Please note that all values here are machine-learned estimates of the indicated method's results, not actual calculations or measurements. Some random noise has been added.

The binding energy of the complex for neutral defects (> 0 is attractive) obtained with ML-estimated HSE06 for interstitial C next to interstitial Hf in zinc-blende ZnSe (F-43m) is 3.9 eV.
Method: ML-estimated r2SCAN; property: relaxed adhesion energy (work per area to split the interface, minimized over which surface keeps the impurity); structure: the Au (111)/MoN-terminated MoN (11$\bar{2}$0) interface after the addition of 12.5 atoms of O per square nanometre (remark: not checked against measurements); value: about 0.0 J/m^2.
System: Au on Ge's site next to B on Ge's site in zinc-blende SiGe (F-43m, an ordered alloy); functional: ML-estimated HSE06; binding energy (positive if they attract) (between neutral defects): about 0.2 eV.
For Au (111) on SnO$_2$ (101) with Cl at a coverage of 0.60 ML where the two meet (remark: this method failed a lab check: a work of adhesion's change between two substrates), the film-substrate work of separation (including relaxation, with the impurity remaining on the surface where it is more stable) expected from ML-estimated r2SCAN+rVV10 is 0.5 J/m^2.
The interfacial dopant segregation energy obtained with ML-estimated r2SCAN for As occupying one Si site where WGe$_2$ meets Si (110) (remark: an idealized interface) is about -0.8 eV.
With exchange and correlation described by ML-estimated HSE06, the binding energy (neutral pair from neutral constituents, > 0 is attractive) for interstitial Na next to interstitial Pd in diamond cubic Si (Fd-3m) is 1.3 eV.
Property: interface segregation energy; system: interstitial Ti located at the Si (100)/amorphous Mg$_{0.8}$Al$_{0.2}$O$_{1.1}$ boundary (remark: an idealized interface; a learned potential made the glass); ML-estimated r2SCAN value: about -0.9 eV.
ML-estimated HSE06 | a tantalum–tin defect pair (Ta_Si–Sn_Si) in Si | binding energy (positive if they attract) (between neutral defects) | 0.7 eV
If you need the Eb for neutral pair from neutral constituents (energy released on pairing) for the rhenium–bromine complex (Re_Si–Br_Ge) in zincblende SiGe (alloy in an ordered configuration), ML-estimated HSE06 gives about 2.4 eV.
Note that the ML-estimated r2SCAN bulk-to-interface segregation energy for interstitial Pt at the Si (110) face beneath a layer of ScGe (remark: an idealized interface) is -2.34 eV.
Within the ML-estimated r2SCAN approximation, the interfacial work of separation (both surfaces relaxed, impurity retained by the one that binds it more strongly) for Ir (111)/CaSnO$_3$ (001) with 9.0e14 atoms/cm² of B between film and substrate (remark: not checked against measurements) takes the value 2.9 J/m^2.
The value we adopt for the ML-estimated r2SCAN+rVV10 work of separation after relaxation of In (101)/N-terminated tungsten carbide-structured TaN (0001) with F at a coverage of 0.86 ML between film and substrate (remark: this method has passed no lab check, and failed one on pairs that react) is 2.1 J/m^2.
Evaluating the interfacial work of separation for an interface holding 11.2 atoms of N per square nanometre between V (110) and NaF (001) (remark: this method failed a lab check: a work of adhesion's change between two substrates) with ML-estimated r2SCAN+rVV10 gives 0.40 J/m^2.
Property: relaxed work of adhesion; system: Co (0001) bonded to Al-terminated Ti$_2$AlC (0001) with H at 0.38 monolayer coverage in between (remark: this method has passed no lab check, and failed one on pairs that react); ML-estimated r2SCAN+rVV10 value: 3.0 J/m^2.
Next is Au replacing Ge adjacent to Li replacing Si (AuGe–LiSi) in zinc blende Si0.5Ge0.5 (F-43m, #216, an ordered alloy), where ML-estimated HSE06 puts the complex binding energy (neutral defects, positive if bound) at 1.2 eV.
ML-estimated r2SCAN | Ir (001)/corundum-structured Ga$_2$O$_3$ (11$\bar{2}$0) with Al at an areal density of 9.1 nm^-2 between film and substrate (remark: not checked against measurements) | work of separation (relaxed, with the impurity staying on whichever surface gives the lower energy) | about 2.2 J/m^2
For the Cu_i defect at the interface that SiGe (100) forms with NiSb (remark: an idealized interface), ML-estimated r2SCAN gives the dopant segregation energy (positive if the dopant prefers the semiconductor interior to every interface site) as about -1.5 eV.
